ML-r2SCAN+D3 gives Se<sub>0.6</sub>As<sub>0.25</sub>Ge<sub>0.11</sub>Sb<sub>0.04</sub> glass (remark: a learned potential made the glass) a formation energy of -0.1 eV/atom.

ML-r2SCAN predicts that P1 Ti1 V1 (P-62m, hexagonal) has a mean linear thermal expansion at 300 K of 8 ppm/K.

ML-r2SCAN+rVV10 predicts that Al5 As9 Ga4 (C2, monoclinic) has a bulk modulus of 76 GPa.

ML-r2SCAN+rVV10 gives amorphous Si75La20B5 oxynitride with 80% N (remark: a learned potential made the glass) a formation energy of -1.6 eV/atom.

ML-r2SCAN+rVV10 predicts that La6NiTe4As9 (P2/m) has a formation energy of -1.3 eV/atom.

ML-r2SCAN predicts that HfLu on amorphous SiO2 (remark: a learned potential made the glass; this method failed a lab check) has an effective work function of 3.3 eV.

ML-HSE06 predicts that N2 Na1 Sc1 Sn1 (P6<sub>3</sub>mc, hexagonal) has a predicted band gap of 1.8 eV.

ML-r2SCAN with HSE06 band edges gives Lu5Si3 on Si(110), with segregated Se (remark: this method failed a lab check) an electron barrier of 0.3 eV.

an ML model of a dielectric-dependent hybrid + spin-orbit coupling predicts that the NaTa<sub>0.5</sub>Sb<sub>0.5</sub>O<sub>3</sub>–Ba<sub>0.5</sub>Sr<sub>0.5</sub>TiO<sub>3</sub> heterointerface, pseudomorphic on KTa<sub>0.5</sub>Sb<sub>0.5</sub>O<sub>3</sub>(001) (remark: this method failed a lab check) has a hole barrier from the first layer into the second of -0.8 eV.

ML-r2SCAN predicts that Al1 Fe1 Ge2 (P4<sub>2</sub>/mnm, tetragonal) has a formation energy of 0.1 eV/atom.

ML-r2SCAN+rVV10 with HSE06 band edges predicts that a film of MgCu2-type NdPt<sub>2</sub>(100) on hexagonal BaAgP(10-10) (remark: this method failed a lab check; 4f levels left out) has an electron barrier of 0.6 eV.

ML-r2SCAN predicts that amorphous SiO2/HfO2 with an oxide layer of 75% V and 25% In (remark: a learned potential made the glass; this method failed a lab check; the HfO2 is largely crystalline) has a threshold shift of -0.18 V.

ML-r2SCAN predicts that Cs1 In6 Rb2 (Imma, orthorhombic) has a formation energy of -0.2 eV/atom.

ML-r2SCAN predicts that a (0001)-oriented Cl6 Zn1 Zr1 surface (P-31c, trigonal) has an adsorption energy of H by r2SCAN of 1.5 eV.

ML-HSE06 on a learned potential's paths gives F migration by the interstitial mechanism in (NH4)2NaGaF6 (Fm-3m) (charge: -1, path: the easiest) a migration barrier of 0.2 eV.

ML-r2SCAN+rVV10 predicts that Al<sub>0.7</sub>Ti<sub>0.17</sub>Y<sub>0.13</sub>O<sub>1.58</sub> glass (remark: a learned potential made the glass) has a Young's modulus of 143 GPa.